Predictions of a model fitted to DFT (not calculations):

Within ML-r2SCAN, amorphous La0.62Si0.38O1.03N0.44 (remark: a learned potential made the glass) is found to have a formation energy of -2.80 eV atom⁻¹. Within ML-r2SCAN+rVV10, C4H14F5YN2 in Ibam, orthorhombic is found to have a hole mass of 6.7 m_e. Within ML-PBEsol, a (2-1-16)-oriented surface of La8TiN6 in R-3, rhombohedral is found to have an electron work function of 2.51 eV. C11H12N4O7S in P1, triclinic was studied in ML-HSE06, where its estimated electronic band gap equals 3.22 eV.